# A fitted model's guesses for known or invented materials

With ML-HSE06, we obtain for Ba3 O7 Rb6 Sn1 (space group #10) an optical permittivity ε_opt of 3.36.
With ML-r²SCAN, we obtain for Ag1 In1 Mo2 O8 (space group #5) a r2SCAN high-frequency relative permittivity of 5.26.